Estimated by a model fitted to DFT

{"formula": "C2/c LuNbO₄(110) with a Fm3̄m TaC(100) overlayer", "xc": "estimated r2SCAN+rVV10", "remark": "this method failed a lab check: work of separation", "separation work [J/m²]": 1.1}
{"formula": "P6₃mc ZnO(101̄0) with a Cmcm TiSi₂(010) overlayer", "xc": "estimated r2SCAN+rVV10", "remark": "this method failed a lab check: work of separation", "separation work [J/m²]": 2.2}
{"formula": "Pnma Cr₃C₂(100) with a P4/mmm MnGa(001) overlayer", "xc": "estimated r2SCAN+rVV10", "separation work [J/m²]": 5.2}
{"formula": "Fm3̄m Pt(100) with a Pnma NiGe(001) overlayer", "xc": "estimated r2SCAN+rVV10", "separation work [J/m²]": 4.1}
{"formula": "R3̄m RbYS₂(101̄4) with an I4₁/amd Mo₂N(101) overlayer", "xc": "estimated r2SCAN+rVV10", "remark": "this method failed a lab check: work of separation", "separation work [J/m²]": 1.7}
{"formula": "P2₁/c Ca₃WO₆(001) with an I4/mmm ZrH₂(101) overlayer", "xc": "estimated r2SCAN+rVV10", "remark": "this method failed a lab check: work of separation", "separation work [J/m²]": 1.6}
{"formula": "Im3̄m W(110) with a Fm3̄m TaN(100) overlayer", "xc": "estimated r2SCAN+rVV10", "separation work [J/m²]": 4.1}
{"formula": "I4/mmm Tb₂O₂Te(103) with an Im3̄m Fe(110) overlayer", "xc": "estimated r2SCAN+rVV10", "remark": "this method failed a lab check: work of separation", "separation work [J/m²]": 1.8}
{"formula": "Pnma Pt₂Ge₃(201) with an Im3̄m Nb(110) overlayer", "xc": "estimated r2SCAN+rVV10", "separation work [J/m²]": 3.7}
{"formula": "ZrO₂(1̄11) (baddeleyite structure) covered by Al(001)", "xc": "estimated r2SCAN+rVV10", "remark": "this method failed a lab check: a work of adhesion's change between two substrates", "ideal work of separation (W_sep) [J/m²]": 1.3}
{"formula": "I4̄2d CuGaSe₂(110) with a P4/mcc TaTe₄(100) overlayer", "xc": "estimated r2SCAN+rVV10", "remark": "this method failed a lab check: work of separation", "separation work [J/m²]": 0.3}
{"formula": "I4/mmm Ba4As2O(001) on C2/m Y2Si2O7(110)", "xc": "estimated r2SCAN+rVV10", "separation work [J/m²]": 0.9}